{"compound": "junction between BaHfₓTi₁₋ₓO₃ (x = 0.25) and LaScO₃ on PrScO₃(001)", "method": "an ML model of a dielectric-dependent hybrid + SOC", "remark": "this method failed a lab check", "electron barrier from the first layer into the second [eV]": 2.69}
{"compound": "junction between LaScO₃ and LaAlₓLu₁₋ₓO₃ (x = 0.5) on Sr₀.₅Pb₀.₅TiO₃(001)", "method": "an ML model of a dielectric-dependent hybrid + SOC", "remark": "this method failed a lab check", "electron barrier from the first layer into the second [eV]": 0.51}
{"compound": "junction between β-Al₀.₂₅In₀.₅Ga₁.₂₅O₃ and β-(AlₓGa₁₋ₓ)₂O₃ (x = 0.625) on β-Ga₂O₃(001)", "method": "an ML model of a dielectric-dependent hybrid + SOC", "remark": "this method failed a lab check", "electron barrier from the first layer into the second [eV]": 1.28}
{"compound": "junction between BaSnO₃ and KₓNa₁₋ₓSbO₃ (x = 0.5) on LaIn₀.₅Lu₀.₅O₃(001)", "method": "an ML model of a dielectric-dependent hybrid + SOC", "remark": "this method failed a lab check", "electron barrier from the first layer into the second [eV]": -1.23}
{"compound": "junction between BaₓSr₁₋ₓHfO₃ (x = 0.5) and NaSbO₃ on SrHfO₃(001)", "method": "an ML model of a dielectric-dependent hybrid + SOC", "remark": "this method failed a lab check", "electron barrier from the first layer into the second [eV]": -3.53}
{"compound": "junction between SrGeO₃ and NaSbO₃ on PbSnO₃(001)", "method": "an ML model of a dielectric-dependent hybrid + SOC", "remark": "this method failed a lab check", "electron barrier from the first layer into the second [eV]": -0.13}
{"compound": "junction between SrHfₓSn₁₋ₓO₃ (x = 0.25) and SrSnO₃ on SrHf₀.₂₅Sn₀.₇₅O₃(001)", "method": "an ML model of a dielectric-dependent hybrid + SOC", "remark": "this method failed a lab check", "electron barrier from the first layer into the second [eV]": -1.11}
{"compound": "junction between LaGaₓSc₁₋ₓO₃ (x = 0.25) and BaₓCa₁₋ₓTiO₃ (x = 0.5) on K₀.₅Ag₀.₅TaO₃(001)", "method": "an ML model of a dielectric-dependent hybrid + SOC", "remark": "this method failed a lab check", "electron barrier from the first layer into the second [eV]": -2.91}
{"compound": "junction between β-Al₁.₂₅In₀.₅Ga₀.₂₅O₃ and β-Ga₂O₃ on β-Al₀.₅In₀.₅GaO₃(010)", "method": "an ML model of a dielectric-dependent hybrid + SOC", "remark": "this method failed a lab check", "electron barrier from the first layer into the second [eV]": -0.48}
{"compound": "junction between SrZrₓSn₁₋ₓO₃ (x = 0.75) and YScO₃ on CaZrO₃(001)", "method": "an ML model of a dielectric-dependent hybrid + SOC", "remark": "this method failed a lab check", "electron barrier from the first layer into the second [eV]": 0.90}
{"compound": "junction between KTaO₃ and SrHfₓTi₁₋ₓO₃ (x = 0.5) on PbSn₀.₅Ti₀.₅O₃(001)", "method": "an ML model of a dielectric-dependent hybrid + SOC", "remark": "this method failed a lab check", "electron barrier from the first layer into the second [eV]": 0.89}
{"compound": "BaTiO3/KNb0.5Sb0.5O3 on YIn0.75Lu0.25O3(001)", "method": "an ML model of a dielectric-dependent hybrid + SOC", "remark": "this method failed a lab check", "electron barrier from the first layer into the second [eV]": 0.63}
{"compound": "junction between LaGaO₃ and KₓAg₁₋ₓNbO₃ (x = 0.5) on SrTiO₃(001)", "method": "an ML model of a dielectric-dependent hybrid + SOC", "remark": "this method failed a lab check", "electron barrier from the first layer into the second [eV]": -2.66}
{"compound": "junction between β-(InₓGa₁₋ₓ)₂O₃ (x = 0.25) and β-(AlₓGa₁₋ₓ)₂O₃ (x = 0.25) on β-Al₁.₂₅In₀.₅Ga₀.₂₅O₃(001)", "method": "an ML model of a dielectric-dependent hybrid + SOC", "remark": "this method failed a lab check", "electron barrier from the first layer into the second [eV]": 0.67}
{"compound": "junction between NaTaO₃ and PbHfₓGe₁₋ₓO₃ (x = 0.25) on BiScO₃(001)", "method": "an ML model of a dielectric-dependent hybrid + SOC", "remark": "this method failed a lab check", "electron barrier from the first layer into the second [eV]": -0.28}
{"compound": "junction between NaTaO₃ and KNbO₃ on La₀.₅Bi₀.₅Al₀.₅Sc₀.₅O₃(001)", "method": "an ML model of a dielectric-dependent hybrid + SOC", "remark": "this method failed a lab check", "electron barrier from the first layer into the second [eV]": -1.13}
{"compound": "β-Ga2O3/β-Al1.25In0.5Ga0.25O3 on β-Al0.5Ga1.5O3(−201)", "method": "an ML model of a dielectric-dependent hybrid + SOC", "remark": "this method failed a lab check", "electron barrier from the first layer into the second [eV]": 0.58}
{"compound": "junction between β-Al₀.₂₅In₀.₂₅Ga₁.₅O₃ and β-AlGaO₃ on β-Al₁.₅Ga₀.₅O₃(−201)", "method": "an ML model of a dielectric-dependent hybrid + SOC", "remark": "this method failed a lab check", "electron barrier from the first layer into the second [eV]": 0.90}
{"compound": "junction between KTaₓSb₁₋ₓO₃ (x = 0.75) and KNbO₃ on SrTiO₃(001)", "method": "an ML model of a dielectric-dependent hybrid + SOC", "remark": "this method failed a lab check", "electron barrier from the first layer into the second [eV]": -0.94}
{"compound": "junction between SrSnO₃ and NaSbO₃ on SrTiO₃(001)", "method": "an ML model of a dielectric-dependent hybrid + SOC", "remark": "this method failed a lab check", "electron barrier from the first layer into the second [eV]": -1.59}
{"compound": "junction between Ba₀.₅Sr₀.₅Sn₀.₂₅Ge₀.₇₅O₃ and NaNbₓSb₁₋ₓO₃ (x = 0.75) on La₀.₅Y₀.₅ScO₃(001)", "method": "an ML model of a dielectric-dependent hybrid + SOC", "remark": "this method failed a lab check", "electron barrier from the first layer into the second [eV]": 1.12}
{"compound": "La0.5Bi0.5InO3/K0.5Ag0.5Ta0.75Sb0.25O3 on GdScO3(001)", "method": "an ML model of a dielectric-dependent hybrid + SOC", "remark": "this method failed a lab check", "electron barrier from the first layer into the second [eV]": -0.96}
{"compound": "junction between SrHfₓTi₁₋ₓO₃ (x = 0.75) and LaScO₃ on KNbO₃(001)", "method": "an ML model of a dielectric-dependent hybrid + SOC", "remark": "this method failed a lab check", "electron barrier from the first layer into the second [eV]": 1.56}
{"compound": "junction between β-AlGaO₃ and β-Al₀.₅In₀.₂₅Ga₁.₂₅O₃ on β-Al₁.₅In₀.₂₅Ga₀.₂₅O₃(−201)", "method": "an ML model of a dielectric-dependent hybrid + SOC", "remark": "this method failed a lab check", "electron barrier from the first layer into the second [eV]": -0.60}